These calculated values have been blurred a little, so none is exact

According to approximate HSE06, the Se-on-As substitution as a nearest neighbour of Te substituting for As in zinc-blende GaAs has a binding energy (positive if they attract) (Fermi level at the conduction band's bottom) of -0.02 eV.
At the approximate HSE06 level, the nearest-neighbour configuration of the V_In defect and a vacancy left by a missing As atom in CuAu-type InGaAs2 (an ordered alloy) (remark: v_In can rearrange into a lower defect) shows an equilibrium binding energy at mid-gap of 1.54 eV.
At the approximate HSE06 level, an In_Si substitution paired with antimony replacing a silicon atom in silicon shows a complex binding energy with E_F at mid-gap of 0.33 eV.
At the approximate HSE06 level, the nearest-neighbour pair of a single H interstitial and the Zn_Ga substitutional defect in 3C-GaP shows a binding energy associated with Zn_Ga(-1) + H_i(+1) → Zn_Ga–H_i(0) of 0.77 eV.
According to approximate HSE06, a complex of a vacant aluminum site and a vacancy on the oxygen site in α-Al2O3 (remark: v_Al can rearrange into a lower defect) has a pair binding energy (v_Al(-2) + v_O(+2) → v_Al–v_O(0)) of 3.31 eV.
According to approximate HSE06, the V_In defect and substitutional Ga on the Zn site side by side in InGaZnO4 (P2/m) (an ordered alloy) (remark: Ga_Zn–v_In can rearrange into a lower defect) has a reaction energy gain for Ga_Zn(+1) + v_In(-2) → Ga_Zn–v_In(-1) of 0.64 eV.
According to approximate HSE06, a nearest-neighbor pair of a H interstitial and Mg on the Sc site in cubic Sc2O3 (Ia-3) has a binding energy (positive if they attract) (between neutral defects) of 5.27 eV.
According to approximate HSE06, the 1NN complex of Hf on the Al sublattice with Hf at a site normally held by Al in wurtzite AlN has a binding energy (attraction positive) for Hf_Al(-1) + Hf_Al(0) → Hf_Al–Hf_Al(-1) of 1.8 eV.
At the approximate HSE06 level, the B_Si-Ge_Si complex in 4H-SiC shows an energy lowering upon pairing, B_Si(0) + Ge_Si(0) → B_Si–Ge_Si(0) of 0.28 eV.
According to approximate HSE06, a nearest-neighbor pair of Sr replacing a La atom and substitutional Mg on the Al sublattice in rhombohedral LaAlO3 has a binding energy with the Fermi level at mid-gap of -0.41 eV.
At the approximate HSE06 level, one O atom in an interstitial position adjacent to Hf occupying one Si site in β-Si3N4 shows a binding energy of the pair in charge state 0 of 1.22 eV.
According to approximate HSE06, the Hf_Ga substitutional defect and the Ga vacancy on neighbouring sites in β-Ga2O3 (remark: Hf_Ga–v_Ga can rearrange into a lower defect; v_Ga can rearrange into a lower defect) has a binding energy (attraction positive) for Hf_Ga(+1) + v_Ga(-3) → Hf_Ga–v_Ga(-2) of 1.99 eV.
At the approximate HSE06 level, Ta on the Hf sublattice directly beside N occupying one O site in monoclinic HfO2 (remark: N_O–Ta_Hf(+6) has rearranged away from the named sites; N_O–Ta_Hf(+6) may not be converged; N_O(+5) may not be converged) shows a binding energy (attraction positive) for N_O(+5) + Ta_Hf(+1) → N_O–Ta_Hf(+6) of -1.49 eV.
At the approximate HSE06 level, a nearest-neighbor pair of the Si vacancy and substitutional F on the O sublattice in zircon-type ZrSiO4 (remark: F_O–v_Si can rearrange into a lower defect; v_Si can rearrange into a lower defect) shows a pair binding energy (F_O(+1) + v_Si(-4) → F_O–v_Si(-3)) of 3.01 eV.
According to approximate HSE06, Mg on the Si sublattice with a single Mg atom replacing Si as its nearest neighbour in α-quartz SiO2 (remark: Mg_Si–Mg_Si can rearrange into a lower defect; the host may rearrange around Mg_Si(0)) has a fixed-charge binding energy for Mg_Si(-1) + Mg_Si(0) → Mg_Si–Mg_Si(-1) of 2.9 eV.
At the approximate HSE06 level, a P_N substitution next to a V_N vacancy in wurtzite GaN shows an energy released by the reaction P_N(0) + v_N(-1) → P_N–v_N(-1) of 0.68 eV.
According to approximate HSE06, substitutional Ca on the Zr site and N occupying one O site on neighbouring sites in monoclinic ZrO2 (remark: the host may rearrange around Ca_Zr(0); the host may rearrange around N_O(+3)) has an energy released by the reaction Ca_Zr(0) + N_O(+3) → Ca_Zr–N_O(+3) of 2.86 eV.
At the approximate HSE06 level, the first-neighbour pair formed by the Ta_W substitutional defect and P on the Se sublattice in 2H-WSe2 (P63/mmc) shows a binding energy of the neutral pair of 0.3 eV.
At the approximate HSE06 level, a complex of P at a S site and Ti replacing a Mo atom in bulk 2H-MoS2 shows a binding energy with pair and constituents neutral of -0.23 eV.
At the approximate HSE06 level, substitutional Al on the Y sublattice next to a Zr atom occupying an Y site in bixbyite Y2O3 shows a charge-neutral pair binding energy of 0.36 eV.
At the approximate HSE06 level, a single B vacancy next to O on the N sublattice in BN (F-43m) (remark: v_B(-3) may not be converged) shows a charge-conserving binding energy for O_N(+1) + v_B(-3) → O_N–v_B(-2) of 4.12 eV.
At the approximate HSE06 level, W substituting for Hf beside a Ga_Hf substitution in HfZrO4 (Pc) (an ordered alloy) (remark: some electrons of Ga_Hf–W_Hf(-7) may be the host's own; Ga_Hf–W_Hf(-7) may not be converged; the host may rearrange around Ga_Hf–W_Hf(-7); some electrons of Ga_Hf(-3) may be the host's own; the host may rearrange around Ga_Hf(-3); some electrons of W_Hf(-6) may be the host's own; W_Hf(-6) may not be converged; the host may rearrange around W_Hf(-6); a level of Ga_Hf–W_Hf may be missing) shows a Fermi-level-dependent binding energy at the conduction band's bottom of -0.17 eV.
At the approximate HSE06 level, Sn on the In sublattice in the first coordination shell of the Be-on-In substitution in cubic InP (F-43m) shows a binding energy in the neutral charge state of 1.87 eV.
At the approximate HSE06 level, the F_O substitutional defect and the Y-on-Hf substitution side by side in HfSiO4 (I41/amd) shows a binding energy (positive if they attract) (between neutral defects) of 6.79 eV.
According to approximate HSE06, the O_F-V_Ca complex in fluorite CaF2 (remark: O_F–v_Ca(-3) may not be converged; O_F–v_Ca can rearrange into a lower defect) has a binding energy (positive if they attract) (O_F(-1) + v_Ca(-2) → O_F–v_Ca(-3)) of -1.41 eV.
According to approximate HSE06, Nb on the W sublattice as a nearest neighbour of substitutional C on the S site in bulk 2H-WS2 has a reaction energy gain for C_S(-1) + Nb_W(-1) → C_S–Nb_W(-2) of -0.77 eV.
At the approximate HSE06 level, one N atom in place of a host O atom in the first coordination shell of the Al_Ge substitutional defect in quartz-type GeO2 shows a binding energy (attraction positive) for Al_Ge(0) + N_O(0) → Al_Ge–N_O(0) of 1.05 eV.
At the approximate HSE06 level, the Al_Ti-Nb_Ti complex in tetragonal SrTiO3 (remark: sensitive to the host's soft mode; the perfect host can distort, which the reference lacks) shows a neutral binding energy of 3.1 eV.
At the approximate HSE06 level, the first-neighbour pair formed by Al on the Zn sublattice and one H atom in an interstitial position in zinc-blende ZnS (F-43m) shows a binding energy of the pair in charge state +2 of -0.67 eV.
At the approximate HSE06 level, the F-on-O substitution directly beside the Mg_Ti substitutional defect in rutile TiO2 (remark: sensitive to the host's soft mode) shows a neutral-state association energy of 2.37 eV.